The following values are all machine-learning estimates of the named functional's results, rather than calculations or measurements. Some random noise has been added.

Note that the ML-HSE06 binding energy for a single Pd atom replacing Si and the Ag_Si substitutional defect on neighbouring sites in Si (Fd-3m) (remark: all defects neutral) is 0.7 eV.
According to ML-r2SCAN, the work of adhesion (energy per area to part the interface into relaxed surfaces, leaving the impurity where the energy is lower) for the TiN(001)/Ti-ended Ti3AlC2(0001) (312 MAX structure) interface after the addition of H at a coverage of 0.27 ML (remark: not checked against measurements) equals 1.43 J/m2.
For SiGe containing the Sn-on-Ge substitution and Nb occupying one Si site as nearest neighbours (remark: all defects neutral), the ML-HSE06 defect-defect binding energy is about -0.1 eV.
Result for a single Cd atom replacing Si and a single Ti interstitial on neighbouring sites in Si (Fd-3m), ML-HSE06 level, neutral complex binding energy: 1.54 eV.
The ML-r2SCAN number for the best-site segregation energy of Se on the Si sublattice at the plane of contact between Tm and SiGe(110) (remark: an idealized interface) is about -3.2 eV.
Evaluating the relaxed work of separation (cost per unit area of detaching the film, with the impurity on the more favourable face) for the Pt(111)/ZnO(11-20) (wurtzite structure) boundary decorated with 1.4e15 H atoms per square centimetre (remark: this method failed a lab check: a work of adhesion's change between two substrates) with ML-r2SCAN+rVV10 gives 1.7 J/m².
In ML-r2SCAN+rVV10, the relaxed separation work associated with W(110) on N-ended ε-TaN-type TaN(11-21) with S impurities at 8.6e14 cm⁻² between them (remark: this method has passed no lab check, and failed one on pairs that react) is 1.5 J/m².
Estimated best-site segregation energy for substitutional C at an interface site in the Ru2Si (Co2Si type)/Ge(110) stack (remark: an idealized interface) (ML-r2SCAN): -0.89 eV.
The short answer is that the ML-r2SCAN interfacial segregation energy for an interface between Sc5Si3 and SiGe(001) containing the C interstitial (remark: an idealized interface) is -3.0 eV.
Density functional theory with ML-r2SCAN puts the best-site segregation energy for a substitutional Bi atom sitting between the ZrSi2 film and the SiGe(001) surface (remark: an idealized interface) at -1.0 eV.
As for one Be atom in place of a host Si atom in the first coordination shell of the Br_Si substitutional defect in SiGe (F-43m), the defect-pair binding energy (all species neutral, positive for attraction) with ML-HSE06 comes out at 1.8 eV.
The ML-r2SCAN data give the dopant segregation energy (best interface site relative to the semiconductor interior, negative if the interface is preferred) for substitutional Ga on the Si site at an interface site in the CoSi2/SiGe(110) stack (remark: an idealized interface) as -0.8 eV.
For the neutral-state binding energy for a complex of an empty O lattice site and Te occupying one O site at nearest-neighbour separation in quartz-type GeO2, the ML-HSE06 value is 0.1 eV.
The ML-HSE06 prediction for the binding energy (drop in energy from two distant neutral defects to one neutral pair) of a substitutional Br atom paired with substitutional Br at nearest-neighbour distance in Si (Fd-3m) is 2.89 eV.
According to ML-HSE06, the pair binding energy (neutral charge states, negative if unbound) for a vacancy on the O sublattice and one Sn atom in place of a host Ge atom on neighbouring sites in rutile GeO2 equals about -0.63 eV.
The value we adopt for the ML-r2SCAN segregation energy per atom (most stable interface position minus a position inside the semiconductor) of substitutional P at the interface of Li on SiGe(001) (remark: an idealized interface) is -1.5 eV.
For a system consisting of the Sn(100)/TiN(001) (rock salt structure) interface with C at a dose of 7.8e14 cm^-2 (remark: not checked against measurements), the ML-r2SCAN relaxed work of separation (cost per unit area of detaching the film, with the impurity on the more favourable face) is 0.8 J/m2.
